crystal; symmetry; method; result
InRh6Mn5; Immm; ML-r²SCAN; bare plasma frequency ω_pl 3.36 eV
RhIrSnGaZrHf; F-43m; ML-r²SCAN; bare plasma frequency ω_pl 3.08 eV
Zn5Ru6Sc; Immm; ML-r²SCAN; bare plasma frequency ω_pl 3.78 eV
GeAs2S; R3m; ML-r2SCAN, from the Fermi surface; direction-averaged plasma frequency 1.79 eV
Zr3VPtAuZn3; P-6; ML-r²SCAN; bare plasma frequency ω_pl 2.17 eV
CoNi3AsSe4; C2; ML-r²SCAN; bare plasma frequency ω_pl 2.37 eV
CuPd4La; Cmmm; ML-r²SCAN; bare plasma frequency ω_pl 4.01 eV
Ti3NO; C2/c; ML-r²SCAN; bare plasma frequency ω_pl 3.02 eV
ZnFe16Co8P16Rh7; Pmc21; ML-r²SCAN; bare plasma frequency ω_pl 1.50 eV
Au4Sr; I4/mmm; ML-r²SCAN; bare plasma frequency ω_pl 5.05 eV
MgSc3; Pnma; ML-r²SCAN; bare plasma frequency ω_pl 1.50 eV
Zn5Pt6Sc; Cmmm; ML-r²SCAN; bare plasma frequency ω_pl 5.67 eV